These notes report only estimates from a machine-learned model of what the named methods would give, not calculations or measurements. Some random noise has been added.

In surrogate r²SCAN, the film-substrate work of separation (including relaxation, with the impurity remaining on the surface where it is more stable) associated with an overlayer of Cu(001) on ZrN(001) with S at 0.23 monolayer coverage at the buried interface (remark: not checked against measurements) is 0.8 J/m2.
Applied to the interface between Sn(100) and Mo-terminated SrMoO3(001) containing O impurities at 4.2e14 cm⁻² (remark: not checked against measurements), surrogate r²SCAN gives the work of separation as about 0.2 J/m2.
For Ni(111) on Ta-terminated ε-TaN-type TaN(0001) with Cl impurities at 2.9e14 cm⁻² between them (remark: this method has passed no lab check, and failed one on pairs that react), surrogate r²SCAN+rVV10 gives the interfacial work of separation as about 2.92 J/m2.
If surrogate r²SCAN is used for an interface holding H at 1 monolayer coverage between Ti(0001) and ZnF2(100) (remark: not checked against measurements), the resulting relaxed separation work (lower of the values for leaving the impurity on the film or on the substrate) is 1.26 J/m2.
Estimated impurity-modified work of separation for the interface between Co(0001) and Ti-terminated PbTiO3(100) containing 9.2e14 Si atoms per square centimetre (remark: not checked against measurements) (surrogate r²SCAN): about 1.5 J/m2.
Estimated work of adhesion (energy per area to part the interface into relaxed surfaces, leaving the impurity where the energy is lower) for Au(111) deposited over an amount of O equivalent to 0.14 ML on B-terminated TiB2(0001) (remark: this method has passed no lab check, and failed one on pairs that react) (surrogate r²SCAN+rVV10): 2.3 J/m2.
For the Sn(100)/tetragonal zirconia-type ZrO2(001) boundary decorated with 3.5e14 F atoms per square centimetre (remark: not checked against measurements), we find the surrogate r²SCAN relaxed interfacial work of separation to be 0.9 J/m2.
Note on Al(111) in contact with SnO2(110) across an interface containing 4.7 N atoms per square nanometre (remark: not checked against measurements): impurity-modified work of separation with surrogate r²SCAN is 1.9 J/m2.
The surrogate r²SCAN+rVV10 data give the separation energy per unit area (after relaxation, impurity kept on the side that minimizes the energy) for Au(001)/B-terminated NbB2(0001) with an amount of S equivalent to 1/3 ML between film and substrate (remark: this method has passed no lab check, and failed one on pairs that react) as about 1.35 J/m2.
Surrogate r²SCAN+rVV10 puts the impurity-modified work of separation for the W(110)/Sc2O3(110) junction incorporating Cr at 2/3 monolayer coverage (remark: this method failed a lab check: a work of adhesion's change between two substrates) at 2.6 J/m2.
Based on surrogate r²SCAN, the impurity-modified work of separation for Tl(0001) on Mo2C(110) with a sheet density of 5.9e14 C atoms per cm² between them (remark: not checked against measurements) is estimated at about 0.8 J/m2.
